# Neural-network predictions for real and hypothetical materials (not first-principles results)

a hexagonal beryllium oxide (0001)A/gallium selenide (0001) [P6$_{3}$/mmc] stack was studied in ML-r2SCAN+rVV10 with HSE06 band edges, where its valence offset (film less substrate) equals -2.69 eV.